ML-r²SCAN gives Rh5MgSc6 [Immm] a hydrostatic bulk modulus of 125 GPa.
ML-r²SCAN predicts that Ir3La6O [Cmc2_1] has a hydrostatic bulk modulus of 55 GPa.